Rough figures, taken from calculations and perturbed at random

{"compound": "silicon", "system": "Ge_Si-V_Si pair", "method": "approximate HSE06", "ε(0/-1) above the valence band maximum [eV]": 1.03}
{"compound": "zinc-blende InP", "system": "1NN complex of an empty In lattice site with the Sn-on-In substitution", "method": "approximate HSE06", "remark": "Sn_In–v_In can rearrange into a lower defect", "ε(-1/-2) above the valence band maximum [eV]": 0.45}
{"compound": "β-Si3N4", "system": "Mg_Si-H_i complex", "method": "approximate HSE06", "(-1/-3) level measured from the valence band maximum [eV]": 4.73}
{"compound": "wurtzite AlN", "space_group": "P63mc", "system": "Be_Al substitution next to zinc replacing an aluminum atom", "method": "approximate HSE06", "transition level above valence band (+1/0) [eV]": 0.65}
{"compound": "germanium", "system": "interstitial fluorine beside silicon on the germanium site", "method": "approximate HSE06", "location of ε(+1/-1) above the valence band edge [eV]": 0.12}
{"compound": "bixbyite In2O3", "space_group": "Ia-3", "system": "Sn on the In sublattice immediately neighbouring one N atom in place of a host O atom", "method": "approximate HSE06", "+1/0 level, VBM-referenced [eV]": 1.49}
{"compound": "wurtzite ZnO", "system": "Mg_Zn-V_Zn complex", "method": "approximate HSE06", "E(+1/0) − E_VBM [eV]": 0.51}
{"compound": "β-Ga2O3", "system": "substitutional Si on the Ga site in the first coordination shell of the H interstitial", "method": "approximate HSE06", "thermodynamic +2/0 level above the valence band [eV]": 3.95}
{"compound": "α-Al2O3", "system": "single Cu interstitial in the first coordination shell of C at a site normally held by O", "method": "approximate HSE06", "remark": "C_O–Cu_i(+7) may not be converged; C_O–Cu_i(+5) can rearrange into a lower defect; C_O–Cu_i(+5) may not be converged; the host may rearrange around C_O–Cu_i(+5); the host may rearrange around C_O–Cu_i(+7); a level of C_O–Cu_i may be missing", "(+7/+5) level measured from the valence band maximum [eV]": 0.53}
{"compound": "bulk 2H-WS2", "system": "extra H atom between lattice sites in the first coordination shell of O occupying one S site", "method": "approximate HSE06", "(+1/0) level measured from the valence band maximum [eV]": 1.07}
{"compound": "2H-WSe2", "space_group": "P63/mmc", "system": "vacancy on the W sublattice paired with Ta occupying one W site at nearest-neighbour distance", "method": "approximate HSE06", "remark": "at or just beyond a band edge in HSE06", "+1/0 thermodynamic level (from VBM) [eV]": 0.12}
{"compound": "4H-SiC", "space_group": "P63mc", "system": "C at an interstitial site in the first coordination shell of Mg on the Si sublattice", "method": "approximate HSE06", "remark": "Mg_Si–C_i can rearrange into a lower defect", "0/-1 level relative to the VBM [eV]": 1.87}
{"compound": "monoclinic HfO2", "system": "one La atom in place of a host Hf atom in the first coordination shell of Si on the Hf sublattice", "method": "approximate HSE06", "remark": "the host may rearrange around La_Hf–Si_Hf(+2)", "thermodynamic +2/0 level above the valence band [eV]": 0.13}
{"compound": "HfSiO4", "space_group": "I41/amd", "system": "nearest-neighbor pair of La in place of one Hf atom and B at a Si site", "method": "approximate HSE06", "ε(0/-1) above the valence band maximum [eV]": 1.78}
{"compound": "tetragonal SrTiO3", "system": "O monovacancy with the V_Ti defect as its nearest neighbour", "method": "approximate HSE06", "remark": "sensitive to the host's soft mode; the perfect host can distort, which the reference lacks; the host may rearrange around v_O–v_Ti(+1)", "E(+1/-2) − E_VBM [eV]": 0.59}
{"compound": "C", "space_group": "Fd-3m", "system": "S occupying one C site and one S atom in place of a host C atom side by side", "method": "approximate HSE06", "E(+2/+1) − E_VBM [eV]": 2.15}
{"compound": "wurtzite GaN", "system": "Cd_Ga substitutional defect and a single As atom replacing N side by side", "method": "approximate HSE06", "remark": "As_N–Cd_Ga(+3) can rearrange into a lower defect; As_N–Cd_Ga can rearrange into a lower defect", "thermodynamic charge transition level (+3/+1) from the valence band [eV]": 0.17}
{"compound": "ZrSiO4", "space_group": "I41/amd", "system": "vacant Si site adjacent to an empty O lattice site", "method": "approximate HSE06", "remark": "v_O–v_Si can rearrange into a lower defect", "-2/-3 charge-state transition energy above the VBM [eV]": 6.15}
{"compound": "rhombohedral perovskite LaAlO3", "system": "La vacancy", "method": "approximate HSE06", "+1/0 level relative to the VBM [eV]": 0.29}
{"compound": "hexagonal La2O3", "space_group": "P-3m1", "system": "complex of one F atom in place of a host O atom and Hf substituting for La at nearest-neighbour separation", "method": "approximate HSE06", "+1/-1 level relative to the VBM [eV]": 4.83}
{"compound": "2H-MoS2", "space_group": "P63/mmc", "system": "1NN complex of the S monovacancy with substitutional Nb on the Mo site", "method": "approximate HSE06", "thermodynamic -1/-2 level above the valence band [eV]": 1.27}
{"compound": "HfZrO4", "space_group": "Pc", "system": "one W atom in place of a host Hf atom directly beside the Ga_Hf substitutional defect, an ordered alloy", "method": "approximate HSE06", "remark": "some electrons of Ga_Hf–W_Hf(-4) may be the host's own; a level of Ga_Hf–W_Hf may be missing", "energy of the -2/-4 transition above the valence band top [eV]": 5.23}
{"compound": "monoclinic ZrO2", "system": "Nb_Zr-O_i pair", "method": "approximate HSE06", "remark": "Nb_Zr–O_i(-3) is lower with its parts further apart; the host may rearrange around Nb_Zr–O_i(-3)", "position of the -2/-3 level above the VBM [eV]": 5.15}
{"compound": "rutile SnO2", "space_group": "P42/mnm", "system": "substitutional In on the Sn sublattice", "method": "approximate HSE06", "ε(0/-1) − E_V [eV]": 0.41}